ML-DFT (r2SCAN) predicts that the interface between Mo3Ba and Al2O3, with 4.5 interfacial O atoms per nm² (remark: a learned potential made the glass) has a unrelaxed work of separation of 1.99 J/m².